Within ML-r2SCAN with HSE06 band edges, substitutional N on the O site in orthorhombic CaCO₃ (calcium carbonate) (Pnma) (in the growth that favours it most) (remark: further charges may be stable) is found to have a formation energy with the Fermi level at midgap of 2.15 eV.
Within ML-r2SCAN with HSE06 band edges, substitutional Ni on the Ga site in cubic GaAl₃P₄ (P4̄3m) (in the growth that favours it most) (remark: further charges may be stable) is found to have a formation energy with the Fermi level at midgap of 1.78 eV.
Substitutional Sn on the Bi site in rhombohedral BiAlO₃ (R3c) (in the growth that favours it most) was studied in ML-r2SCAN with HSE06 band edges (remark: further charges may be stable), where its formation energy with the Fermi level at midgap equals 1.83 eV.
Within ML-r2SCAN with HSE06 band edges, substitutional Te on the Sb site in cubic Na₃SbO₃ (I4̄3m) (in the growth that favours it most) (remark: further charges may be stable) is found to have a formation energy with the Fermi level at midgap of 1.85 eV.
Substitutional I on the Se site in triclinic Rb₄Th₂(Ni₂Se₆)₃ (P1̄) (in the growth that favours it most) was studied in ML-r2SCAN+rVV10 with HSE06 band edges (remark: further charges may be stable), where its formation energy with the Fermi level at midgap equals 1.32 eV.
Within ML-r2SCAN+rVV10 with HSE06 band edges, an O-site vacancy in orthorhombic SiC₄O₄ (Ibam) (in the growth that favours it most) (remark: further charges may be stable) is found to have a formation energy with the Fermi level at midgap of 2.86 eV.
Within ML-r2SCAN with HSE06 band edges, substitutional N on the P site in monoclinic IrP₂ (iridium diphosphide) (P2₁/c) (in the growth that favours it most) (remark: further charges may be stable) is found to have a formation energy with the Fermi level at midgap of 2.41 eV.
A Cu interstitial in trigonal CdZn₄S₅ (P3m1) (in the growth that favours it most) was studied in ML-r2SCAN+rVV10 with HSE06 band edges (remark: further charges may be stable), where its formation energy with the Fermi level at midgap equals 1.24 eV.
Within ML-r2SCAN with HSE06 band edges, an O-site vacancy in orthorhombic Li₂HgO₂ (Immm) (in the growth that favours it most) (remark: further charges may be stable) is found to have a formation energy with the Fermi level at midgap of 1.20 eV.
Mo on Sc's site in Sc2MoO5 (C2/c) (in the growth that favours it most) was studied in ML-r2SCAN with HSE06 band edges (remark: further charges may be stable), where its formation energy with the Fermi level at midgap equals -0.01 eV.
Within ML-r2SCAN with HSE06 band edges, Nb on Ti's site in La2Ti2SiO9 (C2/m) (in the growth that favours it most) (remark: further charges may be stable) is found to have a formation energy with the Fermi level at midgap of -1.01 eV.
Within ML-r2SCAN with HSE06 band edges, Mn vacancy in MnGaAsS (R3m) (in the growth that favours it most) (remark: further charges may be stable) is found to have a formation energy with the Fermi level at midgap of 0.77 eV.
Within an ML model of the study of a defect (r2SCAN+rVV10, against HSE06's band edges), a H interstitial in tetragonal In₂GeS (I4̄2d) (remark: further charges may be stable) is found to have a mid-gap defect formation energy in the most favourable chemical-potential limit of 0.96 eV.
Within ML-r2SCAN with HSE06 band edges, substitutional Mg on the Bi site in orthorhombic SrBi₂Ta₂O₉ (SBT) (Cmc2₁) (in the growth that favours it most) (remark: further charges may be stable) is found to have a formation energy with the Fermi level at midgap of 1.29 eV.
Within ML-r2SCAN+rVV10 with HSE06 band edges, a Ca-site vacancy in orthorhombic SrCaZnAsP (Cmc2₁) (in the growth that favours it most) (remark: further charges may be stable) is found to have a formation energy with the Fermi level at midgap of 1.69 eV.
Substitutional Tm on the Sr site in monoclinic Sr₃B₂S₆ (C2/c) (in the growth that favours it most) was studied in ML-r2SCAN with HSE06 band edges (remark: further charges may be stable), where its formation energy with the Fermi level at midgap equals 1.02 eV.
Substitutional Sb on the As site in trigonal BAsO₄ (boron arsenate) (P3₁21) (in the growth that favours it most) was studied in ML-r2SCAN with HSE06 band edges (remark: further charges may be stable), where its formation energy with the Fermi level at midgap equals 1.54 eV.
Within ML-r2SCAN with HSE06 band edges, a Cu interstitial in cubic Lu₂(CO₃)₃ (I2₁3) (in the growth that favours it most) (remark: further charges may be stable) is found to have a formation energy with the Fermi level at midgap of 2.12 eV.
Within ML-r2SCAN with HSE06 band edges, the S self-interstitial in rhombohedral YBiSeS₂ (R3m) (in the growth that favours it most) (remark: further charges may be stable) is found to have a formation energy with the Fermi level at midgap of 1.29 eV.
Within an ML model of the study of a defect (r2SCAN, against HSE06's band edges, with one trapped carrier's self-interaction removed), substitutional Ca on the Y site in orthorhombic YF₃ (yttrium trifluoride) (Pnma) (remark: further charges may be stable) is found to have a mid-gap defect formation energy in the most favourable chemical-potential limit of -1.93 eV.
Zn on Ta's site in Li4Ta3NbO12 (R3) was studied in an ML model of the study of a defect (r2SCAN, against HSE06's band edges) (remark: further charges may be stable), where its mid-gap defect formation energy in the most favourable chemical-potential limit equals 1.87 eV.
F vacancy in ZnF2 (Fm-3m) was studied in an ML model of the study of a defect (r2SCAN, against HSE06's band edges) (remark: further charges may be stable), where its mid-gap defect formation energy in the most favourable chemical-potential limit equals -0.70 eV.
Within an ML model of the study of a defect (r2SCAN, against HSE06's band edges), substitutional Ge on the Ga site in tetragonal GaRhMoO₆ (P4₂nm) (remark: further charges may be stable) is found to have a mid-gap defect formation energy in the most favourable chemical-potential limit of -0.19 eV.
W on As's site in NaW2O5(AsO4) (P212121) (in the growth that favours it most) was studied in ML-r2SCAN with HSE06 band edges (remark: further charges may be stable), where its formation energy with the Fermi level at midgap equals -0.33 eV.
Within ML-r2SCAN with HSE06 band edges, substitutional Al on the Cd site in triclinic ZnCdMoO₅ (P1̄) (in the growth that favours it most) (remark: further charges may be stable) is found to have a formation energy with the Fermi level at midgap of -0.06 eV.
Within ML-r2SCAN with HSE06 band edges, Sr on Ag's site in AgGaAl4S8 (F-43m) (in the growth that favours it most) (remark: further charges may be stable) is found to have a formation energy with the Fermi level at midgap of 1.99 eV.
A H interstitial in monoclinic Na₃ReN₃ (P2₁/c) was studied in an ML model of the study of a defect (r2SCAN, against HSE06's band edges) (remark: further charges may be stable), where its mid-gap defect formation energy in the most favourable chemical-potential limit equals 1.34 eV.
Substitutional Al on the Zn site in orthorhombic MgZn₂O₃ (Imm2) (in the growth that favours it most) was studied in ML-r2SCAN with HSE06 band edges (remark: further charges may be stable), where its formation energy with the Fermi level at midgap equals -0.92 eV.
Within ML-r2SCAN+rVV10 with HSE06 band edges, substitutional F on the Te site in monoclinic Mg₂Cd₂TeSe₃ (C2) (in the growth that favours it most) (remark: further charges may be stable) is found to have a formation energy with the Fermi level at midgap of 1.34 eV.
Within ML-r2SCAN with HSE06 band edges, interstitial Ba in BaSc2S4 (Pnma) (in the growth that favours it most) (remark: further charges may be stable) is found to have a formation energy with the Fermi level at midgap of 4.20 eV.
F on O's site in GaTaO4 (Pnc2) (in the growth that favours it most) was studied in ML-r2SCAN with HSE06 band edges (remark: further charges may be stable), where its formation energy with the Fermi level at midgap equals -0.79 eV.